Properties predicted by machine learning for real and hypothetical materials.

MoBe2KF8 (R-3, No. 148) by ML-r2SCAN+U+rVV10 → hole mass 24.2 m_e
ZrCr2GeSe6 (Fdd2, No. 43) by ML-r2SCAN meta-GGA → electronic permittivity by r2SCAN 13.6
MgAg2GeSe4 (Pc, No. 7) by ML-r2SCANh → static permittivity 8.8
BaP2O6 (C2/c), P vacancy by ML-r2SCAN with HSE06 band edges (remark: further charges may be stable) → transition level above valence band (+1/0) 1.98 eV